Formula & Symmetry & Theory & Young modulus [GPa] \\
\hline
La$_8$Pd$_5$Pt & I-4, tetragonal & ML-DFT (r2SCAN) & 34.9 \\
RhIrZn$_6$ & Pmm2, orthorhombic & ML-DFT (r2SCAN) & 139 \\